# Learned estimates of DFT results for known or invented materials

## Ir (110)/1L MoSSe (Se side down)
ML-r2SCAN+rVV10 results
W_ad (unrelaxed): 1.68 J/m2

## Mo (110)/1L phosphorene
ML-r2SCAN+rVV10 results
W_ad (unrelaxed): 4.83 J/m2

## Al (111)/1L SnO
ML-r2SCAN+rVV10 results
W_ad (unrelaxed): 0.46 J/m2

## NiSi2 (111)/1L PdS2
ML-r2SCAN+rVV10 results
W_ad (unrelaxed): 1.06 J/m2

## graphite/1L BiOCl
ML-r2SCAN+rVV10 results
W_ad (unrelaxed): 0.25 J/m2

## Os (0001)/1L HfSe2
ML-r2SCAN+rVV10 results
W_ad (unrelaxed): 1.22 J/m2

## monolayer GaTe on Ag(110)
ML-r2SCAN+rVV10 results
W_ad (unrelaxed): 0.64 J/m2

## Zn (10-10)/1L SnS
ML-r2SCAN+rVV10 results
W_ad (unrelaxed): 0.52 J/m2